Neural-network predictions for materials that may not exist (not calculations)

glassy (Bi2O3)0.87(Nb2O5)0.13 | ML-r²SCAN with HSE06's shift (remark: a learned potential made the glass; this method failed a lab check) | estimated Tauc gap 3.17 eV
glassy Ge49Te37Se14 | ML-r²SCAN with HSE06's shift (remark: a learned potential made the glass; this method failed a lab check) | estimated Tauc gap 0.43 eV
face-centered cubic Rh, Ge at infinite dilution | ML-r2SCAN meta-GGA | impurity solution energy relative to its pure element -0.80 eV
crystalline Ti3NiN4 deposited on Al2O3 | ML-r2SCAN meta-GGA (remark: a learned potential made the glass; this method failed a lab check) | Φm,eff 3.74 eV